Neither calculated nor measured, every value below is a machine-learned model's estimate of what the named method would find. Some random noise has been added.

Surrogate r2SCAN puts the bulk-to-interface segregation energy for a single Sb atom replacing Si where Sr meets Si(001) (remark: an idealized interface) at -1.5 eV.
The surrogate r2SCAN functional places the solute segregation energy (energy with the dopant at its preferred interface site less that with it in the semiconductor) for Sc at an interstitial site in the interfacial region of Pb (fcc)/Si(001) (remark: an idealized interface) at -2.3 eV.
For one Cr atom in an interstitial position at the interface that Si(111) forms with ZrGe (FeB type) (remark: an idealized interface), surrogate r2SCAN gives the segregation energy (negative when the best interface site is more stable than a site inside the semiconductor) as -2.47 eV.
Our surrogate r2SCAN estimate of the segregation energy for the Sn_Ge substitutional defect in the interfacial region of ZrRh3 (relaxed from COD 1539035)/Ge(110) (remark: an idealized interface) is -0.2 eV.
The surrogate r2SCAN result for the minimum segregation energy (interface minus semiconductor interior, at the most favourable site) of Se at a site normally held by Si where Er2Pt meets Si(001) (remark: an idealized interface) is -3.35 eV.
The value we adopt for the surrogate r2SCAN interface segregation energy (lowest-energy interface site minus semiconductor bulk site) of the Ag/Ge(001) interface with a single C atom replacing Ge (remark: an idealized interface) is about 0.5 eV.
Surrogate r2SCAN | the TiB2 (AlB2 type)/Si(111) heterointerface hosting substitutional C (remark: an idealized interface) | interface segregation energy (referenced to the dopant inside the semiconductor, negative if the best interface site attracts it) | about -0.15 eV
With the surrogate r2SCAN functional, the best-site segregation energy (interface minus semiconductor interior) for an interface between Yb (fcc) and SiGe(001) containing the S interstitial (remark: an idealized interface) works out to -7.0 eV.
Based on surrogate r2SCAN, the interface segregation energy (referenced to the dopant inside the semiconductor, negative if the best interface site attracts it) for the Ta interstitial at an interface site in the amorphous Tb2O3/Si(001) stack (remark: an idealized interface; a learned potential made the glass) is estimated at about -5.6 eV.
As for a single Co interstitial where NbCo2Ga meets Si(001) (remark: an idealized interface), the minimum segregation energy (interface minus semiconductor interior, at the most favourable site) with surrogate r2SCAN comes out at -2.3 eV.
When TiIr3 on Si(001) with a substitutional Bi atom at the interface (remark: an idealized interface) is treated with surrogate r2SCAN, the interfacial segregation energy (energy at the preferred interface site, taking the semiconductor interior as zero) is -0.7 eV.
Surrogate r2SCAN puts the segregation energy (best interface site versus semiconductor bulk, negative values favour pile-up) for YZn3 (relaxed from COD 2106397) on Si(110) with Be substituting for Si at the interface (remark: an idealized interface) at -1.9 eV.
The surrogate r2SCAN result for the best-site segregation energy (interface minus semiconductor interior) of a substitutional P atom at the interface of Ti3Cu4 on SiGe(001) (remark: an idealized interface) is -1.5 eV.
For the Yb/SiGe(001) heterointerface hosting one Nb atom in an interstitial position (remark: an idealized interface), surrogate r2SCAN gives the segregation energy (best interface site versus semiconductor bulk, negative values favour pile-up) as about -3.8 eV.
